Approximate values: calculated results with some random noise added.

The interface separation energy obtained with approximate r2SCAN+rVV10 for hexagonal V2AlC(0001) on fluorite-type HgF2(111) (remark: this method failed a lab check: work of separation) is 4.94 J m⁻².
For monoclinic CuAl(001) on cubic MnO(100) (remark: this method failed a lab check: work of separation), the interface separation energy expected from approximate r2SCAN+rVV10 is 1.66 J m⁻².
We consider cubic ZrO2(111) on rhombohedral Sb2Te3(0001), for which the approximate r2SCAN+rVV10 interface separation energy is about 0.15 J m⁻².
Method: approximate r2SCAN+rVV10; property: interface separation energy; structure: P2/c ScNbO4(110) on Cmc21 BaZnF4(010); value: 0.51 J m⁻².
Applied to Pmn21 WTe2(001) on I-42d ZnSnP2(110) (remark: this method failed a lab check: work of separation), approximate r2SCAN+rVV10 gives the interface separation energy as about 0.3 J m⁻².
For Au(001)/W-terminated W2B(001), approximate r2SCAN+rVV10 gives the work of interfacial separation per unit area as about 3.76 J m⁻².
Result for CuZn(110) on Al-ended Ti2AlC(0001) (211 MAX structure), approximate r2SCAN+rVV10 level, work of interfacial separation per unit area: 2.19 J m⁻².
If you need the interface separation energy for rhombohedral Bi4Se3(0001) on monoclinic LaTaO4(001) (remark: this method failed a lab check: work of separation), approximate r2SCAN+rVV10 gives about 0.46 J m⁻².
System: P6222 TaGe2(0001) on R-3m PdCoO2(0001); functional: approximate r2SCAN+rVV10; interface separation energy: 5.29 J m⁻².
Method: approximate r2SCAN+rVV10; property: interface separation energy; structure: monoclinic BeP2(11-1) on rhombohedral KLaO2(0001); value: 0.48 J m⁻².
Checked the approximate r2SCAN+rVV10 interface separation energy for tetragonal MgF2(110) on cubic SiC2N4(110) and got about 0.28 J m⁻².
When hexagonal BaNiO3(10-10) on rhombohedral Sr3P2O8(0001) is treated with approximate r2SCAN+rVV10, the interface separation energy is about 0.9 J m⁻².
